Surrogate-model predictions

crystal, functional, remark, work of separation [J/m²]
Pnma calcium titanate (001)/Pnma lanthanum gallate (001) interface, ML-predicted r2SCAN+rVV10, -, 2.79
Fm3̄m gold(111)/F4̄3m ScPtSb(110) interface, ML-predicted r2SCAN+rVV10, this method failed a lab check: work of separation, 2.11
P4₂/mnm CoGa₃(111)/F4̄3m aluminum antimonide (111)A interface, ML-predicted r2SCAN+rVV10, this method failed a lab check: work of separation, 1.5
Pmmn Ag₃Sn(100)/P6₃/mmc Hf₃Al₃C₅(0001) interface, ML-predicted r2SCAN+rVV10, -, 2.34
Fd-3m ZrMo2(100) on C2/c BiO2(100), ML-predicted r2SCAN+rVV10, this method failed a lab check: work of separation, 7.7
P63/mmc Tm(10-11) on Pm-3m TmIn3(110), ML-predicted r2SCAN+rVV10, -, 2.47
Pnma germanium selenide (100)/P3̄m1 Ho₂O₂Se(0001) interface, ML-predicted r2SCAN+rVV10, -, 0.44
Fm3̄m yttrium dihydride (111)/P2₁/c zirconia(110) interface, ML-predicted r2SCAN+rVV10, this method failed a lab check: work of separation, 1.13
Pm3̄m Sc₃InN(100)/Fd3̄m dititanium carbide (111) interface, ML-predicted r2SCAN+rVV10, -, 3.24
P63/mmc PtSb(10-10) on F-43m NiMnSb(111), ML-predicted r2SCAN+rVV10, -, 2.3
P6₃/mmc manganese arsenide (101̄0)/Fm3̄m terbium arsenide (100) interface, ML-predicted r2SCAN+rVV10, -, 1.23
P4/mbm Mo₃B₂(100)/R3m cesium germanium iodide (112̄0) interface, ML-predicted r2SCAN+rVV10, this method failed a lab check: work of separation, 1.82
Pbcn ditungsten carbide (111)/Fm3̄m gold(111) interface, ML-predicted r2SCAN+rVV10, -, 3.43
P2₁2₁2 Pd₇Se₄(100)/I4/mmm Ca₄Bi₂O(001) interface, ML-predicted r2SCAN+rVV10, this method failed a lab check: work of separation, 1.58
R3̄m antimony(0001)/P6/mmm LaCu₂(101̄0) interface, ML-predicted r2SCAN+rVV10, -, 1.78
Fm-3m ThN(111) on Pm-3m PdCu3(100), ML-predicted r2SCAN+rVV10, -, 3.65
Pm-3m FeRh(100) on I4/mmm MoSi2(101), ML-predicted r2SCAN+rVV10, -, 3.98
P63/mcm Zr5Si3(0001) on P6/mmm TaB2(0001), ML-predicted r2SCAN+rVV10, -, 4.5
P63/mmc BN(0001) on R-3m Ca2PI(0001), ML-predicted r2SCAN+rVV10, -, 0.18
P4/nmm PaAs₂(001)/R3̄ sodium bismuthate (0001) interface, ML-predicted r2SCAN+rVV10, this method failed a lab check: work of separation, 4.62
Im-3m Fe(100) on Im-3m Li(100), ML-predicted r2SCAN+rVV10, -, 2.19
Fddd titanium disilicide (010)/P6₃/mmc osmium(0001) interface, ML-predicted r2SCAN+rVV10, -, 4.73
P-3m1 HfTe2(0001) on P63/mmc TaS2(0001), ML-predicted r2SCAN+rVV10, -, 0.35
P6₃/mmc BaAgP(101̄2)/Pnma lead chloride (001) interface, ML-predicted r2SCAN+rVV10, -, 0.72